Surrogate-model predictions

formula, space group, system, method, result
4H-SiC, -, "diffusion of the Hf_Si-V_Si complex, net charge +4", ML-estimated HSE, migration barrier 4.63 eV
polar orthorhombic HfO₂, Pca2₁, complex of a Ti-for-Hf substitution and a Ta-for-Hf substitution (Ti_Hf–Ta_Hf), ML-HSE, "association energy ((Ta_Hf–Ti_Hf)•• from Ta_Hf• + Ti_Hf•, positive if bound) 0.03 eV"
monoclinic ZrO2, P21/c, Ga on Zr's site next to interstitial Cl, ML-predicted HSE, "association energy (neutral defects, positive if bound) 2.66 eV"